Surrogate-model predictions

P-4m2 InGaP2(100) [zincblende (110)] on I-42d CuGaSe2(101) by ML-r2SCAN+rVV10 -> work of separation W_sep 0.7 J/m²
Fm-3m Au(100) on I-42m Cu2CdGeTe4(110) by ML-r2SCAN+rVV10 (remark: this method failed a lab check: work of separation) -> work of separation W_sep 1.4 J/m²
TiH2(112) [I4/mmm] with a TiTc(110) [Pm-3m] overlayer by ML-r2SCAN+rVV10 -> work of separation W_sep 3.9 J/m²
P4/mmm CuAu(001) on P4/nmm SmSF(001) by ML-r2SCAN+rVV10 (remark: this method failed a lab check: work of separation) -> work of separation W_sep 1.6 J/m²
Na(110)/Co2Si-structured Ni2Si(101) by ML-r2SCAN+rVV10 (remark: this method has passed no lab check, and failed one on pairs that react) -> work of separation W_sep 1.6 J/m²
P-3m1 TiSe2(0001) on Pm-3m Sc3InN(100) by ML-r2SCAN+rVV10 -> work of separation W_sep 1.8 J/m²
ZrS(001) [P4/nmm] with a MoO2(100) [P4_2/mnm] overlayer by ML-r2SCAN+rVV10 -> work of separation W_sep 0.9 J/m²
P6222 NbGe2(10-11) on F-43m BN(100) by ML-r2SCAN+rVV10 (remark: this method failed a lab check: work of separation) -> work of separation W_sep 2.5 J/m²
R-3m Bi2Te2S(0001) on R-3m Ge4As2Te7(0001) by ML-r2SCAN+rVV10 -> work of separation W_sep 0.3 J/m²
Pd2Si(0001) [P-62m] with a TaAs2(10-1) [C2/m] overlayer by ML-r2SCAN+rVV10 -> work of separation W_sep 1.8 J/m²
InP(110) [F-43m] with an YPt3(100) [Pm-3m] overlayer by ML-r2SCAN+rVV10 (remark: this method failed a lab check: work of separation) -> work of separation W_sep 2.8 J/m²
Ta2C(0001) [P-3m1] with an YSi(001) [Cmcm] overlayer by ML-r2SCAN+rVV10 -> work of separation W_sep 3.2 J/m²